Machine-learning estimates, not calculations

With ML-predicted r2SCAN+rVV10, we obtain for rock-salt TbTe(100)/tetragonal YB4(001) a work of separation of 1.88 J/m². Calculations on cubic Ca(111)/cubic LuPd(100) with ML-predicted r2SCAN+rVV10 yield a work of separation of 2.43 J/m². Calculations on rhombohedral LaCuO3(10-14)/tetragonal TiGa3(112) with ML-predicted r2SCAN+rVV10 yield a work of separation of 3.06 J/m². Calculations on monoclinic ScNbO4(110)/rhombohedral InF3(10-14) with ML-predicted r2SCAN+rVV10 yield a work of separation of 2.26 J/m². With ML-predicted r2SCAN+rVV10, we obtain for Mg(0001) on CaZrO3(001) (orthorhombic perovskite structure) (remark: this method failed a lab check: a work of adhesion's change between two substrates) a work of separation of 0.95 J/m². With ML-predicted r2SCAN+rVV10, we obtain for the Ti-terminated CaTiO3(010)/V(110) interface (remark: this method failed a lab check: a work of adhesion's change between two substrates) a work of separation of 2.82 J/m². With ML-predicted r2SCAN+rVV10, we obtain for fcc Cu(111)/cubic YPd3(111) a work of separation of 3.11 J/m². With ML-predicted r2SCAN+rVV10, we obtain for 1T'-MoTe2(001)/hexagonal Hf(10-11) a work of separation of 1.84 J/m². With ML-predicted r2SCAN+rVV10, we obtain for hexagonal Zr3Al3C5(0001)/cubic BaO(100) (remark: this method failed a lab check: work of separation) a work of separation of 0.98 J/m². Calculations on trigonal Ta2C(01-11)/CsCl-type NdHg(111) with ML-predicted r2SCAN+rVV10 yield a work of separation of 2.43 J/m². With ML-predicted r2SCAN+rVV10, we obtain for fcc Ni(100)/α-Pt2Si(112) a work of separation of 3.89 J/m². Calculations on cubic ThN(111)/cubic YB6(111) with ML-predicted r2SCAN+rVV10 yield a work of separation of 2.99 J/m². Calculations on the CaWO4(001)/Ag(001) interface with ML-predicted r2SCAN+rVV10 (remark: this method failed a lab check: a work of adhesion's change between two substrates) yield a work of separation of 0.5 J/m². Calculations on tetragonal Sn(100)/cubic MgAu(110) with ML-predicted r2SCAN+rVV10 yield a work of separation of 1.3 J/m². Calculations on monoclinic Pt3Si(11-1)/tetragonal Ti2N(110) with ML-predicted r2SCAN+rVV10 yield a work of separation of 5.44 J/m². With ML-predicted r2SCAN+rVV10, we obtain for rhombohedral BaGeF6(10-10)/tetragonal Zr3GeO8(001) a work of separation of 0.56 J/m². With ML-predicted r2SCAN+rVV10, we obtain for hexagonal Re(0001)/rhombohedral TlBiTe2(0001) (remark: this method failed a lab check: work of separation) a work of separation of 0.77 J/m². With ML-predicted r2SCAN+rVV10, we obtain for Fm-3m Pt(100) on P4/mmm K2PtCl4(001) (remark: this method failed a lab check: work of separation) a work of separation of 0.33 J/m². Calculations on cubic LaTe(100)/tetragonal LaOBr(001) with ML-predicted r2SCAN+rVV10 (remark: this method failed a lab check: work of separation) yield a work of separation of 0.37 J/m². With ML-predicted r2SCAN+rVV10, we obtain for cubic MgTe2(110)/cubic SrF2(110) a work of separation of 0.49 J/m². With ML-predicted r2SCAN+rVV10, we obtain for P6/mmm ZrB2(0001) on P63/mmc Zr(0001) a work of separation of 8.02 J/m². Calculations on cubic Mo3Ge(111)/trigonal MgBr2(0001) with ML-predicted r2SCAN+rVV10 (remark: this method failed a lab check: work of separation) yield a work of separation of 0.55 J/m². With ML-predicted r2SCAN+rVV10, we obtain for Pm-3m TiTc(100) on I-4 ZnAl2Se4(100) (remark: this method failed a lab check: work of separation) a work of separation of 1.59 J/m². Calculations on tetragonal NbAs(001)/rhombohedral RbYS2(0001) with ML-predicted r2SCAN+rVV10 (remark: this method failed a lab check: work of separation) yield a work of separation of 0.25 J/m².